Estimates, from a fitted model

For each compound: ML-estimated Young's modulus [GPa]; ML-estimated highest phonon frequency [wavenumbers]; ML-estimated volume per atom [Å³]
Ca4.2Eu0.8Ni: 27 190 36.1